Properties predicted by machine learning for possibly hypothetical materials (not simulated directly)

When the KTaO₃–NaNbO₃ heterointerface grown on PbTiO₃(001) is calculated with an ML model of a dielectric-dependent hybrid+SOC (remark: this method failed a lab check), the conduction band offset (second layer relative to the first layer) is -0.3 eV.

We ran ML-DFT (r2SCAN) on La4NiTi2N7 [Immm] and found that its formation energy per atom is -1.5 eV per atom.

When Cu(001) on Nb-ended NbB2(0001) (aluminium diboride structure) is calculated with ML-r²SCAN+rVV10 (remark: this method failed a lab check), the separation work is 4.3 J m-2.

We ran ML-DFT (r2SCAN) on the potassium hafnium telluride KHf₂Te₄ [Pnma] and found that its modulus of rigidity is 20 GPa.

When DyYNb₄B₄C₃ [Immm] is calculated with ML-DFT (r2SCAN) (remark: 4f levels left out), the estimated E_gap is 0.0 eV.

When Mg₉Sc₁₂Al₂ZnPd₂₄ [P4/mmm] is calculated with ML-DFT (r2SCAN), the estimated E_gap is 0.0 eV.

When a neutral O vacancy in YGaO3 [Pm-3m] (O-rich) is calculated with ML-DFT (r2SCAN), the formation enthalpy is 4.5 eV.

We ran ML-DFT (r2SCAN) on (Mg,W)Ox-inserted amorphous SiO₂/HfO₂ (inserted cations: 75% Mg, 25% W) (remark: a learned potential made the glass; this method failed a lab check; the HfO2 is largely crystalline) and found that its Vth shift is -0.26 V.

When neutral V_Sc in ScNi₅ intermetallic [P6/mmm] (Sc-rich) is calculated with ML-DFT (r2SCAN), the formation enthalpy is 4.7 eV.

We ran ML-r²SCAN+rVV10 on the cesium potassium plutonium chloride Cs₂KPuCl₆ [Fm3̄m] and found that its average electron effective mass is 20 m0.

We ran ML-rev-vdW-DF2 on the terbium telluride Tb₂Te₃ [Fddd] (remark: 4f levels left out) and found that its estimated E_gap is 0.4 eV.

We ran ML-DFT (r2SCAN) on Sn₃NiAg₂ intermetallic [P2₁/m] and found that its estimated E_gap is 0.0 eV.

We ran ML-r²SCAN with hybrid band edges on ML MoS₂ with a Hf₀.₉B₀.₁O₁.₉₅ overlayer (remark: a learned potential made the glass; this method failed a lab check) and found that its conduction band offset (insulator relative to the semiconductor) is 2.3 eV.

When La5Sc2Cu3Ni2Ge4Ir2 [C2/m] is calculated with ML-DFT (r2SCAN), the formation energy per atom is -0.7 eV per atom.

We ran ML-DFT (r2SCAN) on Mg8Hg4Se3S9 [R3m] (at 300 K) and found that its kL (no isotope scattering) is 2.4 W/m-K.

When Au vacancy in La2YAuTe5 [Cmc21] (in the growth that favours it most) is calculated with ML-r²SCAN+rVV10 with HSE06 band edges (remark: further charges may be stable), the energy of defect formation with the Fermi level at the gap centre is 0.2 eV.